Machine-learning estimates, not calculations

{"formula": "GaN", "case": "Zr–Mn complex (Zr_Ga–Mn_Ga)", "xc": "surrogate DFT-HSE06", "binding energy (positive means attraction) for Mn_Ga′ + Zr_Ga^• ⇌ (Mn_Ga-Zr_Ga)^× [eV]": 0.61}
{"formula": "monoclinic InGaZnO4", "sg": "#10", "case": "H–Ta complex (H_i–Ta_Zn), atomically ordered alloy", "xc": "ML-estimated DFT-HSE06", "binding energy (positive means attraction) for Ta_Zn^••• + H_i^• ⇌ (Ta_Zn-H_i)^•••• [eV]": -0.78}
{"formula": "alpha-Al2O3", "sg": "#167", "case": "H–P complex (H_i–P_O)", "xc": "surrogate DFT-HSE06", "binding energy (positive means attraction) for Fermi level in the middle of the gap [eV]": 2.45}
{"formula": "HfZrO4", "sg": "Pc", "case": "N on O's site next to Na on Zr's site, an ordered alloy", "xc": "ML-DFT-HSE06", "binding energy (positive means attraction) for neutral pair from neutral constituents [eV]": 3.81}
{"formula": "monoclinic HfO2", "sg": "P21/c", "case": "F on O's site next to interstitial Li", "xc": "ML-estimated DFT-HSE06", "binding energy (positive means attraction) for F_O′ + Li_i′ ⇌ (F_O-Li_i)′′ [eV]": 0.57}
{"formula": "monoclinic Ga2O3", "case": "N–Al complex (N_i–Al_Ga)", "xc": "surrogate DFT-HSE06", "binding energy (positive means attraction) for Fermi level at the conduction band minimum [eV]": 0.14}
{"formula": "ZnO", "case": "Li–Sr complex (Li_i–Sr_Zn)", "xc": "ML-estimated DFT-HSE06", "binding energy (positive means attraction) for Sr_Zn^× + Li_i^• ⇌ (Sr_Zn-Li_i)^• [eV]": 0.09}
{"formula": "4H-SiC", "case": "Sb–P complex (Sb_Si–P_C)", "xc": "surrogate DFT-HSE06", "binding energy (positive means attraction) for Fermi level at the conduction band minimum [eV]": 0.18}
{"formula": "Si", "case": "Y–Au complex (Y_Si–Au_Si)", "xc": "ML-predicted DFT-HSE06", "binding energy (positive means attraction) for Au_Si^× + Y_Si^• ⇌ (Au_Si-Y_Si)^• [eV]": 1.83}
{"formula": "monoclinic ZrO2", "sg": "P21/c", "case": "F on O's site next to Mn on Zr's site", "xc": "ML-estimated DFT-HSE06", "binding energy (positive means attraction) for neutral pair from neutral constituents [eV]": 3.5}
{"formula": "2H-WSe2", "sg": "P63/mmc", "case": "Ag on W's site next to Ti on W's site", "xc": "ML-estimated DFT-HSE06", "binding energy (positive means attraction) for Ag_W′ + Ti_W′′ ⇌ (Ag_W-Ti_W)′′′ [eV]": -0.4}
{"formula": "alpha-quartz SiO2", "sg": "#154", "case": "Li–P complex (Li_i–P_O)", "xc": "surrogate DFT-HSE06", "binding energy (positive means attraction) for P_O′ + Li_i′ ⇌ (P_O-Li_i)′′ [eV]": 0.23}
{"formula": "AlN", "case": "Al–Al complex (Al_N–Al_N)", "xc": "ML-predicted DFT-HSE06", "binding energy (positive means attraction) for Al_N′ + Al_N^× ⇌ (Al_N-Al_N)′ [eV]": 2.4}
{"formula": "c-BAs", "case": "Li–Be complex (Li_B–Be_B)", "xc": "ML-estimated DFT-HSE06", "binding energy (positive means attraction) for Be_B′ + Li_B^× + h⁺ ⇌ (Be_B-Li_B)^× [eV]": 0.49}
{"formula": "bixbyite In2O3", "sg": "#206", "case": "vacancy–Y complex (V_O–Y_In)", "xc": "ML-estimated DFT-HSE06", "binding energy (positive means attraction) for Fermi level in the middle of the gap [eV]": -0.14}
{"formula": "zinc-blende Si0.5Ge0.5", "case": "Fe–Y complex (Fe_i–Y_Si), atomically ordered alloy", "xc": "ML-predicted DFT-HSE06", "binding energy (positive means attraction) for Y_Si′ + Fe_i^• ⇌ (Y_Si-Fe_i)^× [eV]": 0.62}
{"formula": "molybdenite (MoS2)", "sg": "#194", "case": "Ge–B complex (Ge_Mo–B_Mo)", "xc": "estimated DFT-HSE06", "binding energy (positive means attraction) for B_Mo^× + Ge_Mo^× ⇌ (B_Mo-Ge_Mo)^× [eV]": 0.41}
{"formula": "InP", "case": "Ti–Si complex (Ti_In–Si_In)", "xc": "estimated DFT-HSE06", "binding energy (positive means attraction) for Si_In^• + Ti_In^• ⇌ (Si_In-Ti_In)^•• [eV]": -0.29}
{"formula": "cubic Y2O3", "sg": "#206", "case": "O–Cd complex (O_Y–Cd_Y)", "xc": "ML-estimated DFT-HSE06", "binding energy (positive means attraction) for Cd_Y^× + O_Y^• ⇌ (Cd_Y-O_Y)^• [eV]": 0.97}
{"formula": "diamond-cubic Ge", "sg": "Fd-3m", "case": "vacancy of Ge next to interstitial Cu", "xc": "estimated DFT-HSE06", "binding energy (positive means attraction) for V_Ge′′′ + Cu_i^• ⇌ (V_Ge-Cu_i)′′ [eV]": 1.54}
{"formula": "cubic AlAs", "case": "substitutional bromine impurity at the arsenic site adjacent to a substitutional germanium impurity at the aluminum site", "xc": "ML-DFT-HSE06", "binding energy (positive means attraction) for Fermi level at the valence band maximum [eV]": -0.97}
{"formula": "tetragonal SrTiO3", "case": "Cr–N complex (Cr_i–N_O)", "xc": "estimated DFT-HSE06", "binding energy (positive means attraction) for neutral pair from neutral constituents [eV]": 2.01}
{"formula": "beta-Si3N4", "sg": "#176", "case": "defect pair of interstitial vanadium and a N vacancy", "xc": "ML-predicted DFT-HSE06", "binding energy (positive means attraction) for neutral pair from neutral constituents [eV]": 4.29}
{"formula": "Si2N2O", "sg": "Cmc21", "case": "C on O's site next to interstitial Fe", "xc": "ML-DFT-HSE06", "binding energy (positive means attraction) for C_O′′ + Fe_i^× ⇌ (C_O-Fe_i)′′ [eV]": 0.77}
{"formula": "ceria (CeO2)", "sg": "Fm-3m", "case": "C on O's site next to Se on O's site", "xc": "surrogate DFT-HSE06", "binding energy (positive means attraction) for C_O^•••• + Se_O^× ⇌ (C_O-Se_O)^•••• [eV]": 1.05}
{"formula": "MgO", "case": "Sn–Li complex (Sn_Mg–Li_Mg)", "xc": "ML-estimated DFT-HSE06", "binding energy (positive means attraction) for Fermi level at the valence band maximum [eV]": 0.56}
{"formula": "tetragonal SnO", "case": "F–C complex (F_O–C_O)", "xc": "ML-estimated DFT-HSE06", "binding energy (positive means attraction) for neutral pair from neutral constituents [eV]": 0.11}
{"formula": "GaAs", "case": "K–B complex (K_i–B_Ga)", "xc": "estimated DFT-HSE06", "binding energy (positive means attraction) for B_Ga^× + K_i^• ⇌ (B_Ga-K_i)^• [eV]": -0.06}
{"formula": "CdTe", "case": "Ti–Ga complex (Ti_Cd–Ga_Cd)", "xc": "ML-estimated DFT-HSE06", "binding energy (positive means attraction) for neutral pair from neutral constituents [eV]": 0.1}
{"formula": "CuAu-type In0.5Ga0.5As", "case": "Si–C complex (Si_In–C_Ga), atomically ordered alloy", "xc": "ML-predicted DFT-HSE06", "binding energy (positive means attraction) for C_Ga^• + Si_In^• ⇌ (C_Ga-Si_In)^•• [eV]": -0.28}
{"formula": "ZnSe", "case": "Li–C complex (Li_Zn–C_Se)", "xc": "estimated DFT-HSE06", "binding energy (positive means attraction) for C_Se′ + Li_Zn′ ⇌ (C_Se-Li_Zn)′′ [eV]": -0.25}
{"formula": "zinc-blende ZnS", "sg": "F-43m", "case": "Al on Zn's site next to interstitial F", "xc": "ML-estimated DFT-HSE06", "binding energy (positive means attraction) for Fermi level at the valence band maximum [eV]": -0.04}